Machine-learning estimates, not calculations

1. Ni(111)/TmIn₃(100) stack: ML-r2SCAN+rVV10 W_sep 3.03 J/m^2
2. Al₄C₃(0001)/SnO₂(101) stack: ML-r2SCAN+rVV10 W_sep 1.71 J/m^2